Estimated by a model fitted to DFT

crystal	space group	case	method	remark	result
2H-MoS2	-	F on S's site next to Re on Mo's site	estimated HSE06	shallow levels aren't counted	ε(0/-1) above the valence band maximum 1.39 eV
c-Si	-	nearest-neighbor pair of interstitial Li and Bi at a Si site	estimated HSE06	shallow levels aren't counted	transition level above valence band (+2/+1) 0.78 eV
SiGe, ordered as zinc blende (the real alloy is random)	-	N on Si's site next to P on Si's site	estimated HSE06	shallow levels aren't counted	ε(+2/+1) referenced to the valence band edge 0.04 eV
bixbyite In2O3	Ia-3	nearest-neighbor pair of an extra, interstitial lithium atom and substitutional iron on the indium sublattice	ML-predicted HSE06	shallow levels aren't counted	ε(+2/+1) above the valence band maximum 0.21 eV
zinc-blende ZnSe	-	B on Zn's site next to interstitial Li	surrogate HSE06	shallow levels aren't counted	transition level above valence band (+2/0) 1.88 eV
bixbyite Sc2O3	-	Cl occupying one O site next to substitutional N on the O site	ML-predicted HSE06	shallow levels aren't counted	transition level above valence band (0/-1) 5.47 eV
baddeleyite (ZrO2)	-	W occupying one Zr site paired with one Ti atom in place of a host Zr atom at nearest-neighbour distance	estimated HSE06	shallow levels aren't counted	location of ε(-1/-2) above the valence band edge 4.93 eV
Hf0.5Zr0.5O2 in hafnia's polar orthorhombic form, with Hf and Zr in alternate (001) planes	-	vacant O site beside an Ag_Hf substitution	estimated HSE06	shallow levels aren't counted	-4/-5 level relative to the VBM 5.53 eV
zinc-blende GaAs	F-43m	As_Ga substitutional defect as a nearest neighbour of an extra K atom between lattice sites	surrogate HSE06	shallow levels aren't counted	+2/+1 charge-state transition energy above the VBM 0.25 eV
β-Ga2O3	-	carbon at an oxygen site next to nitrogen in place of one oxygen atom	ML-HSE06	shallow levels aren't counted	+3/+1 thermodynamic level (from VBM) 2.63 eV
crystalline InGaZnO4, with Ga and Zn ordered in rows	-	Hf at a site normally held by Ga with one B atom in place of a host In atom as its nearest neighbour	estimated HSE06	shallow levels aren't counted	ε(+2/+1) referenced to the valence band edge 0.07 eV
4H-SiC	-	single Mn interstitial next to one Ge atom in place of a host C atom	ML-predicted HSE06	shallow levels aren't counted	location of ε(+1/0) above the valence band edge 2.22 eV
bulk 2H-WSe2	-	complex of rhenium in place of one tungsten atom and a Fe_i interstitial	ML-estimated HSE06	shallow levels aren't counted	+1/0 level relative to the VBM 1.26 eV
germanium	-	1NN complex of one As atom in place of a host Ge atom with interstitial Li	estimated HSE06	shallow levels aren't counted	position of the +2/0 level above the VBM 0.56 eV
bulk 2H-WS2	-	complex of selenium at a sulfur site and interstitial iron	estimated HSE06	shallow levels aren't counted	+1/0 thermodynamic level (from VBM) 1.22 eV
hexagonal La2O3	-	1NN complex of substitutional W on the La site with substitutional Sr on the La site	estimated HSE06	shallow levels aren't counted	transition level above valence band (-2/-3) 4.8 eV
zinc-blende CdTe	-	first-neighbour pair formed by one N atom in place of a host Te atom and P substituting for Te	estimated HSE06	shallow levels aren't counted	transition level above valence band (0/-2) 0.52 eV
alpha-quartz GeO2	-	complex of boron at a germanium site and sulfur substituting for oxygen	estimated HSE06	shallow levels aren't counted	(0/-1) level measured from the valence band maximum 2.99 eV
monoclinic HfO2	P21/c	nearest-neighbour pair of the C_O substitutional defect and an extra Co atom between lattice sites	ML-HSE06	shallow levels aren't counted	ε(+3/+1) above the valence band maximum 2.43 eV
h-BN	-	nearest-neighbour configuration of interstitial Fe and the Hf-on-B substitution	ML-predicted HSE06	shallow levels aren't counted	position of the 0/-1 level above the VBM 3.99 eV
alpha-quartz SiO2	P3221	interstitial K next to interstitial O	ML-estimated HSE06	shallow levels aren't counted	transition level above valence band (+2/+1) 0 eV
MgO	Fm-3m	In_Mg substitutional defect next to the Ti-on-Mg substitution	ML-predicted HSE06	shallow levels aren't counted	energy of the +3/+2 transition above the valence band top 2.65 eV
fluorite CaF2	-	one In atom in place of a host Ca atom and the F vacancy side by side	ML-HSE06	shallow levels aren't counted	-1/-2 level relative to the VBM 9.05 eV
Si2N2O	Cmc21	Na at a site normally held by Si as a nearest neighbour of a single Hf atom replacing Si	ML-HSE06	shallow levels aren't counted	thermodynamic charge transition level (-2/-3) from the valence band 3.22 eV